Estimates, from a fitted model

Columns: ML-estimated ΔH_f [eV atom⁻¹]; ML-estimated highest zone-center phonon frequency [meV]; ML-estimated θ_D [K]; ML-estimated H_V [GPa]; ML-estimated bulk modulus [GPa]
MgSb₄H₈Br₂O₁₀: -1.28 290 250 1.61 26.1
Li₂S₂O₃: -1.67 120 370 2.68 33.4
W₃O₂: -0.76 62 330 14.3 304
La5Sb4: -1.26 21 210 2.86 66
In₃W: 0.14 24 230 2.67 95
Re₀.₇₃W₀.₂₇B₂: -0.42 100 700 31.1 357
GdClTe: -2.03 28 210 2.03 52
NdTl₃Br₆: -1.41 18 120 0.465 19.7